Machine-learning estimates, not calculations

| Compound | Method | Remark | Result |
|---|---|---|---|
| HfH₂(101) (I4/mmm) on top of HfSi₂(021) (Cmcm) | ML-r2SCAN+rVV10 | - | work of separation (WoS) 2.11 J/m2 |
| MoC(101̄0) (P6̄m2) on top of LuNiSb(100) (F4̄3m) | ML-r2SCAN+rVV10 | this method failed a lab check: work of separation | work of separation (WoS) 3.46 J/m2 |
| Nb₃Ge(100) (Pm3̄n) on top of NbGa₃(112) (I4/mmm) | ML-r2SCAN+rVV10 | - | work of separation (WoS) 3.53 J/m2 |
| HfMo₂(110) (Fd3̄m) on top of ThO₂(110) (Fm3̄m) | ML-r2SCAN+rVV10 | this method failed a lab check: work of separation | work of separation (WoS) 2.12 J/m2 |
| Mo₂C(010) (Pbcn) on top of Ca₂Al₂O₅(010) (Ima2) | ML-r2SCAN+rVV10 | this method failed a lab check: work of separation | work of separation (WoS) 2.23 J/m2 |
| BN(0001) (P6₃/mmc) on top of AlP(111)A (F4̄3m) | ML-r2SCAN+rVV10 | - | work of separation (WoS) 0.36 J/m2 |
| 4H-type SiC(101̄0) with a Sn(100) overlayer | ML-r2SCAN+rVV10 | this method failed its lab check | interfacial cleavage energy 2.17 J/m2 |
| Ti₂AlC(0001) (P6₃/mmc) on top of SrSn(001) (Cmcm) | ML-r2SCAN+rVV10 | - | work of separation (WoS) 2 J/m2 |
| PdCoO₂(011̄2) (R3̄m) on top of Mg(0001) (P6₃/mmc) | ML-r2SCAN+rVV10 | - | work of separation (WoS) 2.47 J/m2 |
| WN(101̄0) (P6̄m2) on top of In(101) (I4/mmm) | ML-r2SCAN+rVV10 | - | work of separation (WoS) 0.91 J/m2 |
| Sr₃V₂O₈(011̄2) (R3̄m) on top of ZnAs(001) (Pbca) | ML-r2SCAN+rVV10 | - | work of separation (WoS) 0.76 J/m2 |
| Nb₂C(011̄1) with an Ag(111) overlayer | ML-r2SCAN+rVV10 | this method has passed no lab check, and failed one on pairs that react | interfacial cleavage energy 2.42 J/m2 |